Surrogate-model predictions for known or invented materials (not simulated directly)

K$_6$GaBF$_{12}$ [Pmn2$_1$, No. 31] was studied in ML-r²SCAN (remark: without LO-TO splitting), where its highest optical phonon frequency at Γ equals 920 cm⁻¹.

Within ML-r²SCAN, AlBBeO7Y2 [P21] (remark: without LO-TO splitting) is found to have a highest optical phonon frequency at Γ of 1090 cm⁻¹.

Na$_2$ThTe$_3$ [C2/m, No. 12] was studied in ML-r2SCAN+rVV10 (remark: without LO-TO splitting), where its highest optical phonon frequency at Γ equals 168 cm⁻¹.

Within ML-r²SCAN, Ge$_3$HfO$_8$ [Cmmm, No. 65] (remark: without LO-TO splitting) is found to have a highest optical phonon frequency at Γ of 836 cm⁻¹.

ZrCu2 [P63/mmc] was studied in ML-r²SCAN (remark: without LO-TO splitting), where its highest optical phonon frequency at Γ equals 268 cm⁻¹.

Cs2PdS2 [Immm] was studied in ML-r²SCAN (remark: without LO-TO splitting), where its highest optical phonon frequency at Γ equals 313 cm⁻¹.

TaNbNi6O12 [P-1] was studied in ML-r2SCAN+U (remark: without LO-TO splitting), where its highest optical phonon frequency at Γ equals 778 cm⁻¹.

InTa$_2$Se$_4$ [P$\bar{6}$m2, No. 187] was studied in ML-r²SCAN (remark: without LO-TO splitting), where its highest optical phonon frequency at Γ equals 260 cm⁻¹.

Within ML-r²SCAN, La$_9$Tl$_3$Se$_{16}$ [I$\bar{4}$m2, No. 119] (remark: without LO-TO splitting) is found to have a highest optical phonon frequency at Γ of 189 cm⁻¹.

Fe2AgAu3O8 [R3m] was studied in ML-r²SCAN (remark: without LO-TO splitting), where its highest optical phonon frequency at Γ equals 676 cm⁻¹.

Within ML-r2SCAN+rVV10, Cd$_2$SbI [I$\bar{4}$2d, No. 122] (remark: without LO-TO splitting) is found to have a highest optical phonon frequency at Γ of 191 cm⁻¹.

Within ML-r²SCAN, CuHgPS$_4$ [Pna2$_1$, No. 33] (remark: without LO-TO splitting) is found to have a highest optical phonon frequency at Γ of 537 cm⁻¹.

Within ML-r²SCAN, CaFe2O4-type SrIn$_2$O$_4$ (remark: without LO-TO splitting) is found to have a highest optical phonon frequency at Γ of 607 cm⁻¹.

Mn$_{14}$NbZn$_3$N$_5$ [P4/mmm, No. 123] was studied in ML-r²SCAN (remark: without LO-TO splitting), where its highest optical phonon frequency at Γ equals 652 cm⁻¹.

FrRb2TaTe4 [I-42m] was studied in ML-r2SCAN+rVV10 (remark: without LO-TO splitting), where its highest optical phonon frequency at Γ equals 209 cm⁻¹.

CoBr$_2$·H$_2$O [Pna2$_1$, No. 33] was studied in ML-r2SCAN+U+rVV10 (remark: without LO-TO splitting), where its highest optical phonon frequency at Γ equals 3604 cm⁻¹.

Na$_4$CdP$_2$ [Cc, No. 9] was studied in ML-r2SCAN+rVV10 (remark: without LO-TO splitting), where its highest optical phonon frequency at Γ equals 310 cm⁻¹.

CsAgO [I4/mmm, No. 139] was studied in ML-r²SCAN (remark: without LO-TO splitting), where its highest optical phonon frequency at Γ equals 506 cm⁻¹.

Sr$_4$Be$_2$ZrSi$_3$O$_{14}$ [Cm, No. 8] was studied in ML-r²SCAN (remark: without LO-TO splitting), where its highest optical phonon frequency at Γ equals 1061 cm⁻¹.

BeHg3Ti4O12 [R3] was studied in ML-r2SCANh (remark: without LO-TO splitting), where its highest optical phonon frequency at Γ equals 832 cm⁻¹.

Within ML-r2SCAN+rVV10, CsMgBr3 [P63/mmc] (remark: without LO-TO splitting) is found to have a highest optical phonon frequency at Γ of 313 cm⁻¹.

TlLaS$_2$ [P$\bar{6}$c2, No. 188] was studied in ML-r2SCAN+rVV10 (remark: without LO-TO splitting), where its highest optical phonon frequency at Γ equals 259 cm⁻¹.

Within ML-r²SCAN, CaBi$_2$S$_2$F$_4$ [I4$_1$/a, No. 88] (remark: without LO-TO splitting) is found to have a highest optical phonon frequency at Γ of 378 cm⁻¹.

CuAuF5 [P-1] was studied in ML-r²SCAN (remark: without LO-TO splitting), where its highest optical phonon frequency at Γ equals 594 cm⁻¹.